Estimates, from a fitted model

Each compound, then its ML-estimated bandgap [electron volts]
Na1.3YAg1.7Br6 3.4
BeSnP₂ 1.6
AuSBr 1.9
PrCu₃.₃P₈.₇ 0.9
Ge₀.₆₁Sn₀.₃₉Sb₄Te₇ 0.37
GaCuSe₁.₉₉S₀.₀₁ 1.7
Mg₀.₀₄Ga₁.₉₆O₃ 5.1
SbS 1.3
monoclinic Cd₃O₁₀S₃ (P2₁, monoclinic) 5.1
tetragonal DySc₂ClO₄ (P4/mmm, tetragonal) 5.3
monoclinic EuSbO₄ (C2/c, monoclinic) 3.8
KTaMoO₆ 3.3
SiAg₂TeO₆ 2.4
Ge2Sb2Te2S3 1.0
SmZnTeAs 0.9
H2.5Cl0.5O1.29 6.8
Gd8CrTe13Cl0.99I0.01 0.66
Ba2TiCl2O3 3.8
TiNiW₀.₀₂₈Pd₀.₉O₂.₁ 0.61
Ga₂S₂.₉₇Se₀.₀₃ 3.0
Cu₀.₉₆Be₀.₀₄O 1.6
LiLa₂PO₆ 6.1
Eu0.7Gd0.3BiW2O9 3.6
SrB₂N 2.0